Estimated by a model fitted to DFT

## film of Mo(110) on Hf-ended HfB$_2$(0001)
ML-estimated r²SCAN+rVV10 results
remark: this method has passed no lab check, and failed one on pairs that react
work of separation: 5.03 J/m^2